Estimates for ideal, clean interfaces

With ML-r2SCAN+rVV10, we obtain for Si(110) (Fd3̄m) grown on MgGeP₂(100) (I4̄2d) a work of separation of 1.73 J/m².